Surrogate-model predictions

NbO(100) deposited on CaZn2P2(0001) was studied in ML-predicted r2SCAN+rVV10 (remark: this method failed a lab check: work of separation), where its work of separation (WoS) equals 1.54 J/m².
Within ML-predicted r2SCAN+rVV10, Mg(0001) deposited on PdCoO2(01−12) (remark: this method has passed no lab check, and failed one on pairs that react) is found to have an interfacial cleavage energy of 2.42 J/m².
AgBr(100) deposited on Bi2In4S9(100) was studied in ML-predicted r2SCAN+rVV10, where its work of separation (WoS) equals 0.38 J/m².
Fe3Si(110) deposited on cubic La2O3(110) was studied in ML-predicted r2SCAN+rVV10 (remark: this method failed a lab check: work of separation), where its work of separation (WoS) equals 1.46 J/m².
Within ML-predicted r2SCAN+rVV10, Mo3Ge(110) deposited on cubic C(110) (remark: this method failed a lab check: work of separation) is found to have a work of separation (WoS) of 4.99 J/m².
NiSi(001) deposited on LaTe(100) was studied in ML-predicted r2SCAN+rVV10, where its work of separation (WoS) equals 1.65 J/m².
CoSn2(100) deposited on Sm(0001) was studied in ML-predicted r2SCAN+rVV10, where its work of separation (WoS) equals 2.46 J/m².
Within ML-predicted r2SCAN+rVV10, TaTe4(100) deposited on AuBr(001) (remark: this method failed a lab check: work of separation) is found to have a work of separation (WoS) of 0.21 J/m².